Machine-learning estimates, not calculations

Crystal	Space group	Case	Functional	Remark	Result
diamond-cubic silicon	-	migration of the nickel interstitial, +2 charge state	surrogate r²SCAN	-	migration barrier 0.56 eV
wurtzite aluminum nitride	P63mc, No. 186	phosphorus on the aluminum site paired with an oxygen interstitial defect	ML-estimated HSE06	-	binding energy (positive if they attract) (P_Al(+2) + O_i(0) → P_Al–O_i(+2)) 0.28 eV
fluorite calcium fluoride	-	nitrogen on the fluorine site paired with a nitrogen interstitial defect	surrogate HSE06	shallow levels aren't counted	transition level above valence band (+4/+3) 0.94 eV
β-silicon nitride	-	migration of the carbon interstitial, -2 charge state	ML-r²SCAN	-	migration barrier 0.97 eV
rutile GeO2	P42/mnm	Li on Ge's site next to N on O's site	ML-predicted HSE06	-	binding energy (positive if they attract) (Li_Ge(0) + N_O(+2) → Li_Ge–N_O(+2)) 5.03 eV
zinc-blende GaP	F-43m	Na on Ga's site next to Si on Ga's site	ML-predicted HSE06	shallow levels aren't counted	transition level above valence band (0/-1) 0.33 eV
beta-gallium oxide	C2/m, No. 12	scandium on the gallium site paired with a fluorine interstitial defect	surrogate HSE06	shallow levels aren't counted	transition level above valence band (0/-1) 1.26 eV
monoclinic zirconia	-	barium on the zirconium site paired with a cobalt interstitial defect	ML-HSE06	shallow levels aren't counted	transition level above valence band (0/-1) 3.1 eV
zinc-blende ZnSe	F-43m	Ag on Zn's site next to Cl on Se's site	ML-predicted HSE06	-	binding energy (positive if they attract) (between neutral defects) 2.74 eV
2H-tungsten diselenide	-	indium on the tungsten site paired with manganese on the tungsten site	ML-estimated HSE06	-	binding energy (positive if they attract) (In_W(-2) + Mn_W(0) → In_W–Mn_W(-2)) 0.09 eV
wurtzite ZnO	P63mc	Ga on Zn's site next to interstitial Cu	ML-predicted HSE06	-	binding energy (positive if they attract) (Ga_Zn(+1) + Cu_i(+1) → Ga_Zn–Cu_i(+2)) -0.53 eV
monoclinic hafnium oxide	-	silver on the hafnium site paired with beryllium on the hafnium site	surrogate HSE06	-	binding energy (positive if they attract) (between neutral defects) 1.46 eV